Learned estimates of DFT results for real and hypothetical materials (not first-principles results)

AlAsSb (Sb content 25%)/InGaP (In content 43.75%) heterostructure grown on GaP(001)
functional: ML-HSE06+SOC
remark: this method failed a lab check
electron barrier from the first layer into the second: 0.5 eV

Si₃N₄(101̄0) (α-silicon nitride structure)/Cu(001) interface
functional: ML-r2SCAN+rVV10
remark: this method failed a lab check
work of separation: 2.1 J/m²

monolayer MoS2 on VSe2
functional: ML-r2SCAN+rVV10
unrelaxed work of separation: 0.3 J/m²

ZnCdO2 (space group Pmn21)
functional: ML-r2SCAN and r2SCAN+rVV10
static dielectric constant: 11

GeSi₂As₄(101̄0) surface (space group #176)
functional: ML-r2SCAN
ionization energy: 5.1 eV

PtNi₉ (space group #123)
functional: ML-r2SCAN
shear modulus: 100 GPa

WV₂N₃ (space group #6), Va_V× defect, V-rich growth conditions
functional: ML-r2SCAN
formation energy: 2.7 eV

β-ThCl₄(101) grown on hexagonal MoTe₂(0001)
functional: ML-r2SCAN+rVV10 with HSE06 band edges
valence offset (film less substrate): -3.4 eV